Estimates, from a fitted model

ML-estimated fundamental band gap [eV]:
NiSiB6 = 1.46
Ga2Sn0.8Pb0.2Br8 = 3.49
AgAsPb0.95Cd0.05S3 = 1.87
TbON0.02I0.98 = 4.29
BaSm1.8La0.2S4 [Pnma] = 2.71
As8Te7S5 = 1.13
CsYCuSe3 [Cmcm] = 1.49
PICl6 = 2.71
HoPSe4 = 1.90
La5Cu6O4Se7 = 2.12
NaIn0.77Ga0.23Te2 = 1.45
Er2P2CN2O7 = 5.63
Al0.98Gd0.02OI = 4.37
TbNi0.03Ta0.97O4 = 4.62
Al0.16Ga1.84S3 = 3.16
Nb2Tl3AgSe12 = 1.00